Surrogate-model predictions

We ran estimated r2SCAN+rVV10 on Cmcm NiB(111) on I-42d CuBSe2(101) (remark: this method failed a lab check: work of separation) and found that its work per unit area to separate the interface into two free surfaces is 1.3 J/m2.
When orthorhombic Sb2S3(100) with a monoclinic Cu2SnS3(010) overlayer is calculated with estimated r2SCAN+rVV10, the work per unit area to separate the interface into two free surfaces is 0.42 J/m2.
We ran estimated r2SCAN+rVV10 on hexagonal WSe2(0001) with a tetragonal BaCu2O2(001) overlayer and found that its work per unit area to separate the interface into two free surfaces is 0.57 J/m2.
When hexagonal Hf(0001) with a cubic K(111) overlayer is calculated with estimated r2SCAN+rVV10, the work per unit area to separate the interface into two free surfaces is 1.02 J/m2.
We ran estimated r2SCAN+rVV10 on tetragonal BiOF(001) with a cubic La2Zr2O7(110) overlayer and found that its work per unit area to separate the interface into two free surfaces is 0.66 J/m2.
We ran estimated r2SCAN+rVV10 on cubic HoN(100) with a cubic TiC(100) overlayer (remark: this method failed a lab check: work of separation) and found that its work per unit area to separate the interface into two free surfaces is 1.27 J/m2.
We ran estimated r2SCAN+rVV10 on hexagonal Zr(0001) with a cubic AuZn(111) overlayer and found that its work per unit area to separate the interface into two free surfaces is 3.42 J/m2.
When AgMg(110) on SnO(001) (litharge structure) is calculated with estimated r2SCAN+rVV10 (remark: this method failed a lab check: a work of adhesion's change between two substrates), the reversible work per unit area to separate the interface into two free surfaces is 0.49 J/m2.
When cubic CdS(100) with a cubic LaP(100) overlayer is calculated with estimated r2SCAN+rVV10, the work per unit area to separate the interface into two free surfaces is 1.16 J/m2.
When I41/amd YSi2(001) on P4mm BaTiO3(100) is calculated with estimated r2SCAN+rVV10 (remark: this method failed a lab check: work of separation), the work per unit area to separate the interface into two free surfaces is 1.64 J/m2.
When orthorhombic Bi2GeO5(100) with a rhombohedral LaAlO3(01-12) overlayer is calculated with estimated r2SCAN+rVV10, the work per unit area to separate the interface into two free surfaces is 1.93 J/m2.
When cubic GeTe(110) with a cubic Nb3Sn(110) overlayer is calculated with estimated r2SCAN+rVV10 (remark: this method failed a lab check: work of separation), the work per unit area to separate the interface into two free surfaces is 3.36 J/m2.
When cubic NaCl(110) with a monoclinic Al2O3(100) overlayer is calculated with estimated r2SCAN+rVV10, the work per unit area to separate the interface into two free surfaces is 0.5 J/m2.
When P63/mmc Ti2GaN(0001) on P2/c ScNbO4(110) is calculated with estimated r2SCAN+rVV10 (remark: this method failed a lab check: work of separation), the work per unit area to separate the interface into two free surfaces is 2.76 J/m2.
When tetragonal NbP(103) with a tetragonal TaNi2(112) overlayer is calculated with estimated r2SCAN+rVV10, the work per unit area to separate the interface into two free surfaces is 3.93 J/m2.
We ran estimated r2SCAN+rVV10 on cubic ZrO2(111) with a cubic RuAl(100) overlayer (remark: this method failed a lab check: work of separation) and found that its work per unit area to separate the interface into two free surfaces is 2.15 J/m2.